Within ML-r²SCAN, a (110)-oriented surface of lutetium molybdate (space group C2/c) is found to have a surface energy per unit area of 0.62 J m⁻².

Within ML-r²SCAN, the (110) surface of IrZnGe (space group P4/nmm) is found to have a surface energy per unit area of 1.02 J m⁻².